Machine-learning estimates, not calculations

compound  space group  system  method  remark  result
zinc blende AlAs  -  defect pair of a nitrogen-on-arsenic substitution and sodium at an interstitial site  surrogate HSE06  -  binding energy (positive if they attract) (N_As(0) + Na_i(+1) + 2 e⁻ → N_As–Na_i(-1)) 0.27 eV
trigonal Ge1 O2  P3121  iron diffusing interstitially, α-quartz, q=+1  ML-estimated r2SCAN  -  migration barrier 0.23 eV
monoclinic ZrO2  -  defect pair of a magnesium-on-zirconium substitution and nickel at an interstitial site  ML-estimated HSE06  -  binding energy (positive if they attract) (Mg_Zr(-2) + Ni_i(+1) → Mg_Zr–Ni_i(-1)) 1.18 eV
bromellite (BeO)  -  defect pair of a silicon-on-beryllium substitution and a zinc-on-beryllium substitution  estimated HSE06  shallow levels aren't counted  transition level above valence band (+2/0) 6.13 eV
alpha-Al2O3  R-3c  Li on Al's site next to N on O's site  ML-estimated HSE06  shallow levels aren't counted  transition level above valence band (+2/+1) 1.56 eV
hafnon (HfSiO4)  -  defect pair of a tin-on-hafnium substitution and a titanium-on-hafnium substitution  surrogate HSE06  -  binding energy (positive if they attract) (Fermi level at the valence band's top) -0.11 eV
monoclinic hafnium zirconium oxide (HfZrO4)  Pc  defect pair of a lithium-on-hafnium substitution and beryllium at an interstitial site, alloy with ordered site occupancy  ML-predicted HSE06  -  binding energy (positive if they attract) (Li_Hf(-1) + Be_i(+2) → Li_Hf–Be_i(+1)) 1.5 eV
beta-Ga2O3  C2/m  interstitial Cl next to interstitial Li  estimated HSE06  shallow levels aren't counted  transition level above valence band (+2/+1) 2.4 eV
HfO2  Pca21  Ag migration by the interstitial mechanism, polar orthorhombic, charge +2  estimated r2SCAN  -  migration barrier 1.67 eV
cubic zinc sulfide (ZnS)  F-43m  cobalt diffusing interstitially, zinc-blende, q=-1  ML-r2SCAN  -  migration barrier 0.68 eV
2H-MoS2  -  defect pair of a bromine-on-sulfur substitution and a sulfur vacancy  ML-estimated HSE06  -  binding energy (positive if they attract) (Fermi level at mid-gap) 0.41 eV
diamond-cubic Ge  Fd-3m  interstitial N next to interstitial Na  estimated HSE06  -  binding energy (positive if they attract) (N_i(0) + Na_i(+1) → N_i–Na_i(+1)) 0.54 eV
wurtzite AlN  P63mc  Be on Al's site next to interstitial Li  ML-estimated HSE06  -  binding energy (positive if they attract) (between neutral defects) 5.78 eV
hexagonal GaN  -  defect pair of beryllium at an interstitial site and nickel at an interstitial site  ML-estimated HSE06  -  binding energy (positive if they attract) (Be_i(+2) + Ni_i(0) → Be_i–Ni_i(+2)) 0.27 eV
h-BN  P63/mmc  Y on B's site next to interstitial O  ML-estimated HSE06  -  binding energy (positive if they attract) (Y_B(+1) + O_i(0) → Y_B–O_i(+1)) 1.82 eV
zinc blende GaAs  F-43m  defect pair of a fluorine-on-arsenic substitution and an indium-on-gallium substitution  ML-HSE06  -  binding energy (positive if they attract) (F_As(0) + In_Ga(0) → F_As–In_Ga(0)) 0.62 eV
Si-I  -  defect pair of boron at a substitutional site and chlorine at an interstitial site  surrogate HSE06  -  binding energy (positive if they attract) (between neutral defects) 1.84 eV
sphalerite ZnSe  -  defect pair of a fluorine-on-selenium substitution and potassium at an interstitial site  ML-estimated HSE06  -  binding energy (positive if they attract) (between neutral defects) 1.15 eV
cubic indium phosphide (InP)  F-43m  niobium diffusing interstitially, zinc-blende, q=+1  ML-estimated HSE06  -  migration barrier 1.24 eV
rutile (TiO2)  -  defect pair of a carbon-on-titanium substitution and interstitial oxygen  ML-predicted HSE06  -  binding energy (positive if they attract) (C_Ti(0) + O_i(+1) → C_Ti–O_i(+1)) 0.98 eV
wurtzite ZnO  P63mc  defect pair of a zirconium-on-zinc substitution and fluorine at an interstitial site  surrogate HSE06  -  binding energy (positive if they attract) (Zr_Zn(+2) + F_i(-1) → Zr_Zn–F_i(+1)) 1.27 eV
cubic yttrium oxide (Y2O3)  Ia-3  vacancy-assisted diffusion of substitutional titanium on yttrium sites, bixbyite, q=-3  ML-predicted r2SCAN  -  migration barrier 2.72 eV
cubic diamond (C)  -  defect pair of nitrogen at a substitutional site and copper at an interstitial site  ML-predicted HSE06  -  binding energy (positive if they attract) (between neutral defects) 3.09 eV
4H-SiC  -  defect pair of a hydrogen-on-silicon substitution and a scandium-on-silicon substitution  ML-HSE06  -  binding energy (positive if they attract) (between neutral defects) 1.58 eV